orthorhombic CoNi3As2 (space group Ibam), neutral cobalt vacancy (V(Co)), Co-rich growth conditions / ML-r2SCAN meta-GGA / defect formation enthalpy ΔHf: 0.42 eV
orthorhombic Ba2Cu3Ga (space group Cmmm), (130) surface / ML-r2SCAN meta-GGA / specific surface energy: 0.55 J/m2
In0.0625Al0.75Ga0.1875Sb/MgS0.375Se0.4375Te0.1875 heterojunction (substrate: GaSb(110)) / ML-HSE06 + spin-orbit coupling (remark: this method failed a lab check) / CBO (MgS0.375Se0.4375Te0.1875 relative to In0.0625Al0.75Ga0.1875Sb): -0.38 eV
trigonal SmZn2As4Pd11S (space group P-3m1) / ML-HSE06 hybrid DFT (remark: 4f levels left out) / predicted band gap: 0.00 eV
Yb3Si5/c-BN (001) contact / ML-r2SCAN meta-GGA / interfacial energy σ: 3.73 J/m2
tetragonal O2FeCo2 (space group P4/mbm) / ML-r2SCAN meta-GGA / predicted band gap: 0.00 eV
a-Ga0.7Zr0.3O1.65 in contact with 4H-SiC / ML-r2SCAN with hybrid band edges (remark: a learned potential made the glass; this method failed a lab check) / conduction band offset (Ga0.7Zr0.3O1.65 relative to 4H-SiC): -0.29 eV
YCo5/6H-SiC (0001) contact / ML-r2SCAN with HSE06 band edges (remark: this method failed a lab check) / Ec − EF at the interface: 1.10 eV
β-AlInxGa1−xO3 (x = 0.25)/β-AlxIn1−xGaO3 (x = 0.5) heterojunction (substrate: β-AlGaO3(001)) / an ML model of a dielectric-dependent hybrid + spin-orbit coupling (remark: this method failed a lab check) / VBO (β-AlIn0.25Ga0.75O3 relative to β-Al0.5In0.5GaO3): -0.41 eV
orthorhombic V6MnRh (space group Amm2) / ML-r2SCAN meta-GGA / formation enthalpy: -0.21 eV per atom
rhombohedral MgGe(BO3)2 (space group R-3) / ML-r2SCAN+U / bulk modulus K: 169 GPa
tetragonal Na6ZnTe3 (space group I4/mmm), (103) surface / ML-r2SCAN+rVV10 / ionization potential (IP): 3.17 eV
a-Hf0.9Si0.1O2 in contact with 1L MoS2 / ML-r2SCAN with hybrid band edges (remark: a learned potential made the glass; this method failed a lab check) / conduction band offset (Hf0.9Si0.1O2 relative to MoS2): 2.35 eV
a-Nb0.51Ta0.44Hf0.05Ox / ML-r2SCAN meta-GGA (remark: a learned potential made the glass) / low-frequency dielectric constant: 21.1
Ti3MoP2 (space group P-4m2), (001) surface / ML-r2SCAN meta-GGA / work function: 3.67 eV
tetragonal Fr3Ca2MgAs3O12 (space group P42nm), (100) surface / ML-r2SCAN meta-GGA / specific surface energy: 0.55 J/m2
Nb3Te4 on SiGe(110) / ML-r2SCAN with HSE06 band edges (remark: this method failed a lab check) / Ec − EF at the interface: 0.62 eV
orthorhombic Fr2Cu2PtSe4 (space group Fmmm) / ML-HSE06 hybrid DFT / predicted band gap: 1.49 eV
monoclinic SiSe2 (space group P21/c), selenium antisite on the silicon site (Se(Si)) / ML-HSE06 hybrid DFT (remark: further charges may be stable) / (0/-1) defect level above the top of the valence band: 2.05 eV
rhombohedral Sc2Mg2Au3 (space group R-3m) / ML-r2SCAN meta-GGA / formation enthalpy: -0.68 eV per atom
tetragonal KCl2F (space group P4/mmm) / ML-r2SCAN+rVV10 / CBM effective mass: 0.72 m₀
a-Sr0.43Ta0.36Al0.21Ox / ML-r2SCAN+rVV10 (remark: a learned potential made the glass) / modulus of elasticity: 73 GPa
rhombohedral SrInGe4Au2 (space group R-3c) / ML-r2SCAN meta-GGA / rigidity modulus: 25.4 GPa
Nb2O5 (111) (B-type pentoxide structure)/TiAl (101) interface / ML-r2SCAN+rVV10 with HSE06 band edges / Ec − EF at the interface: 0.26 eV
bilayer ScPSe4 / ML-r2SCAN+rVV10 (remark: this method failed a lab check) / interfacial work of separation: 0.249 J/m2
Y10Ge2SeS5 (space group P2/m) / ML-r2SCAN meta-GGA / predicted band gap: 0.00 eV
orthorhombic Sc3Zr2Cu4 (space group Pnma) / ML-r2SCAN meta-GGA / rigidity modulus: 33.2 GPa
trigonal SrGeWO6 (space group P-31c) / ML-r2SCAN and HSE06 / electronic contribution to the dielectric constant: 3.70
monoclinic Ca3RhAg (space group P21/m) / ML-r2SCAN meta-GGA / predicted band gap: 0.00 eV
triclinic LaGd2CuO6 (space group P-1) / ML-r2SCAN+U, with HSE06's ε∞ / static relative permittivity: 17.7
rhombohedral Y15Bi3Mo2Ru6Pt6 (space group R3m) / ML-r2SCAN meta-GGA / predicted band gap: 0.00 eV
orthorhombic Sr2Tb4NiAg (space group Cmcm) / ML-r2SCAN meta-GGA / plasma energy: 1.93 eV